Predictions of a model fitted to DFT for materials that may not exist (not first-principles results)

formula	symmetry	theory	lattice vibrational free energy at 100 K [meV atom⁻¹]
ScCaMnO6	P42nm	ML-r²SCAN+U	67.4